| crystal | symmetry | theory | predicted energy difference ΔE (absorption onset minus band gap) [eV] |
|---|---|---|---|
| zinc hafnium nitride ZnHf4N6 | Cmcm | ML-r2SCAN shifted to the HSE06 gap | 0.319 |
| rubidium cesium sodium bromide RbCsNa2Br4 | P2/m | ML-r2SCAN+rVV10 shifted to the HSE06 gap | 0.080 |
| Mg4Mn5Te3O18 | C2/c | ML-r2SCAN+U shifted to the HSE06 gap | 0.955 |
| KRbSiTe3 | C2/m | ML-r2SCAN+rVV10 shifted to the HSE06 gap | 0.464 |
| V2Te3H2S | P-42m | ML-r2SCAN+rVV10 shifted to the HSE06 gap | 0.293 |
| ferroelectric cesium dihydrogen arsenate | - | ML-r2SCAN shifted to the HSE06 gap | 0.475 |
| Li2Pd(NO3)4 | P21/c | ML-r2SCAN shifted to the HSE06 gap | 0.142 |
| C20H22Cl2CuN2O2 | P-1 | ML-r2SCAN+rVV10 shifted to the HSE06 gap | 0.305 |
| potassium sodium magnesium silicide K3NaMg2Si2 | Pm | ML-r2SCAN shifted to the HSE06 gap | 0.406 |
| Co2SnNb3(PS4)6 | P1 | ML-r2SCAN+U shifted to the HSE06 gap | 0.081 |
| cesium thallium yttrium fluoride CsTl2Y3F12 | R-3m | ML-r2SCAN shifted to the HSE06 gap | 0.092 |
| C12H2F8N2 | P21/c | ML-r2SCAN+rVV10 shifted to the HSE06 gap | 0.067 |